Rough figures, taken from calculations and perturbed at random

| crystal | symmetry | case | method | remark | result |
|---|---|---|---|---|---|
| rock-salt TaC | Fm-3m, cubic | Re–vacancy pair moving on the Ta sublattice | approximate r²SCAN | The lowest form has the vacancy as far from the guest as the definition allows, so they may repel, and be kept together only by the definition | migration barrier (in all three dimensions) 4.82 eV |
| Al2O3 | R-3c | Zn migration by the vacancy mechanism, corundum, on Al's site, paired with a vacancy of Al, charge -4 | approximate HSE06 | The guest and the vacancy have formal charges of one sign, so they may repel, and be kept together only by the definition | migration barrier (along [1 2 -1]) 2.22 eV |
| zinc-blende CdTe | F-43m, cubic | Li–vacancy pair moving on the Cd sublattice, q=-3 | approximate r²SCAN | The guest and the vacancy have formal charges of one sign, so they may repel, and be kept together only by the definition | migration barrier (in all three dimensions) 0.97 eV |
| zinc-blende GaAs | F-43m, cubic | Se–vacancy pair moving on the As sublattice, q=+2 | approximate r²SCAN | The guest and the vacancy have formal charges of one sign, so they may repel, and be kept together only by the definition | migration barrier (in all three dimensions) 2.79 eV |